Zr at the Cd position (Zr$_{\mathrm{Cd}}$) in Mg$_{2}$HgCdSe$_{4}$ (I-42m) (at the allowed chemical potentials that minimize its formation energy) was studied in ML-r²SCAN+rVV10 with HSE06 band edges (remark: further charges may be stable), where its defect formation energy at mid-gap equals 1.21 eV.